ML-r2SCAN+U shifted to the HSE06 gap predicts that VCuF<sub>5</sub> (C2/c, monoclinic) has an estimated absorption onset energy minus bandgap of 0.105 eV.
ML-r2SCAN+rVV10 shifted to the HSE06 gap predicts that B23H18C14F16 (P-4m2) has an estimated absorption onset energy minus bandgap of 0.538 eV.
ML-r2SCAN shifted to the HSE06 gap gives MoSc<sub>2</sub>O<sub>6</sub> (P-31m, trigonal) an estimated absorption onset energy minus bandgap of 0.308 eV.
ML-r2SCAN+U shifted to the HSE06 gap gives AgCeO2 (R-3m) an estimated absorption onset energy minus bandgap of 0.234 eV.